Estimates from a network trained on simulations for real and hypothetical materials (not simulated directly).

According to ML-HSE06, a Sr self-interstitial (Sr_i) in orthorhombic SrCaSn (Pnma) (remark: further charges may be stable) has a donor level (1+/0) above Ev of 0.67 eV. According to ML-HSE06, F incorporated on the S sublattice (FS) in rhombohedral KTbS2 (R-3m) (remark: further charges may be stable; 4f levels left out) has a donor level (1+/0) above Ev of 3.18 eV. According to ML-r²SCAN+rVV10 with HSE06 band edges, S incorporated on the O sublattice (SO) in orthorhombic PtOF2 (Pca21) (remark: further charges may be stable) has a donor level (1+/0) above Ev of 0.36 eV. At the ML-HSE06 level, interstitial Se in WSeS (P-3m1) (remark: further charges may be stable) shows a donor level (1+/0) above Ev of 0.07 eV. At the ML-DD-RSH-CAM level, Ta incorporated on the Hf sublattice (TaHf) in tetragonal ordered Hf0.75Ti0.25O2 (I-42m) (remark: further charges may be stable) shows a donor level (1+/0) above Ev of 4.62 eV. At the ML-HSE06 level, F incorporated on the O sublattice (FO) in monoclinic antimony phosphate (P21/m) (remark: further charges may be stable) shows a donor level (1+/0) above Ev of 3.59 eV. At the ML-HSE06 level, interstitial O in KTaO3 (C2/m) (remark: further charges may be stable) shows a donor level (1+/0) above Ev of 1.27 eV. At the ML-r²SCAN with HSE06 band edges level, a Sr self-interstitial (Sr_i) in orthorhombic ordered Sr1.5Ca0.5Si (Ibam) (remark: further charges may be stable) shows a donor level (1+/0) above Ev of 0.71 eV. According to ML-HSE06, F incorporated on the Te sublattice (FTe) in hexagonal magnesium telluride (P63/mmc) (remark: further charges may be stable) has a donor level (1+/0) above Ev of 1.52 eV. At the ML-HSE06 level, Si incorporated on the Ga sublattice (SiGa) in monoclinic ordered Ga0.75Al0.25N (Pm) (remark: further charges may be stable) shows a donor level (1+/0) above Ev of 3.72 eV. According to ML-HSE06, Ga incorporated on the Mg sublattice (GaMg) in monoclinic MgSiAsP (Cc) (remark: further charges may be stable) has a donor level (1+/0) above Ev of 1.83 eV. At the ML-r²SCAN+rVV10 with HSE06 band edges level, a Bi vacancy (VBi) in trigonal CsKSn2Bi2 (P3m1) (remark: further charges may be stable) shows a donor level (1+/0) above Ev of 0.09 eV.